# Output of a DFT surrogate (not simulated directly)

Q: What does ML-r2SCAN+rVV10 give for V₂Se in P4/nmm?
A: The orientation-averaged linear expansion coefficient α(300 K) is 12.9 10⁻⁶/K.

Task: estimate the ML-DD-RSH-CAM with spin-orbit coupling result for ZrCuRbSe₃ in Cmcm.
Answer: predicted energy gap 1.21 eV